Estimated by a model fitted to DFT

We ran ML-predicted r2SCAN+rVV10 on P-3m1 La<sub>2</sub>O<sub>3</sub>(0001) on Fm-3m CaS(100) and found that its work of separation is 0.73 J/m².
When P6<sub>3</sub>/mmc TaS<sub>2</sub>(0001) on Pnnm FeSe<sub>2</sub>(101) is calculated with ML-predicted r2SCAN+rVV10 (remark: this method failed a lab check: work of separation), the work of separation is 0.43 J/m².
When Pnma Ca<sub>3</sub>AsN(100) on Pm-3m SrTiO<sub>3</sub>(110) is calculated with ML-predicted r2SCAN+rVV10, the work of separation is 0.83 J/m².
We ran ML-predicted r2SCAN+rVV10 on R-3m NaHF<sub>2</sub>(01-12) on Pnnm FeP<sub>2</sub>(001) and found that its work of separation is 0.72 J/m².
When TiAl(101) on NiGe(011) (MnP structure) is calculated with ML-predicted r2SCAN+rVV10 (remark: this method has passed no lab check, and failed one on pairs that react), the work of separation is 2.61 J/m².
When Fd-3m LaMg<sub>2</sub>(110) on Fm-3m Cu(111) is calculated with ML-predicted r2SCAN+rVV10, the work of separation is 2.44 J/m².
When Fm-3m MnO(100) on F-43m InAs(110) is calculated with ML-predicted r2SCAN+rVV10, the work of separation is 0.56 J/m².
When Pb(001) bonded to W<sub>2</sub>B(101) is calculated with ML-predicted r2SCAN+rVV10 (remark: this method has passed no lab check, and failed one on pairs that react), the work of separation is 2.19 J/m².
We ran ML-predicted r2SCAN+rVV10 on F-43m CdTe(111)B on Pnma PbBr<sub>2</sub>(001) and found that its work of separation is 0.37 J/m².
When Pm-3m SrMg(100) on Fm-3m TbAs(100) is calculated with ML-predicted r2SCAN+rVV10, the work of separation is 1.6 J/m².
We ran ML-predicted r2SCAN+rVV10 on Im-3m Ra(110) on P-42<sub>1</sub>c Pd<sub>4</sub>S(100) and found that its work of separation is 2.49 J/m².
We ran ML-predicted r2SCAN+rVV10 on Pm-3m PaIr<sub>3</sub>(100) on Pnma CoB(210) and found that its work of separation is 4.77 J/m².